Surrogate-model predictions (not simulated directly)

ML-r²SCAN run on RhPO4 [C2/m], (110) surface finished: VBM depth below vacuum = 6.4 eV
ML-r2SCAN+rVV10 run on RbCeS2(11-20) surface [R-3m] finished: VBM depth below vacuum = 2.7 eV
ML-r2SCAN+rVV10 run on CuSr4SbTe3 [P-3m1], (10-15) surface finished: VBM depth below vacuum = 3.7 eV
ML-r2SCAN+U run on Mg2MnO4 [Cmmm], (011) surface finished: VBM depth below vacuum = 6.1 eV
ML-r²SCAN run on Cd2TeO [Pna21], (310) surface finished: VBM depth below vacuum = 5.6 eV
ML-r2SCAN+rVV10 run on BaSr2Sb2(10-11) surface [P-3m1] finished: VBM depth below vacuum = 3.4 eV
ML-r²SCAN run on Cs3RbNa4Cu4P4 [P-1], (120) surface finished: VBM depth below vacuum = 1.9 eV
ML-r2SCAN+D4 run on Sr8Zr7MoO24(001) surface [P-1] finished: VBM depth below vacuum = 2.9 eV
ML-r²SCAN run on Mg2TeO3(101) surface [P21/c] finished: VBM depth below vacuum = 5.1 eV
ML-r²SCAN run on Cs2KRhF6(110) surface [Fm-3m] finished: VBM depth below vacuum = 5.0 eV
ML-r2SCAN+rVV10 run on GaAl5Sb6(0001) surface [P31m] finished: VBM depth below vacuum = 5.0 eV
ML-r2SCAN+rVV10 run on BiSiTe3(10-10) surface [R-3] finished: VBM depth below vacuum = 5.1 eV